Surrogate-model predictions

At the ML-estimated HSE06 level, Ta substituting for In paired with a missing O atom in bixbyite In2O3 shows a pair binding energy for a Fermi level at the conduction band's bottom of -0.44 eV.